hexagonal LiCdAlF6 in P6322, No. 182 was studied in ML-HSE06+D3, where its formation energy from the elements equals -3.2 eV/atom.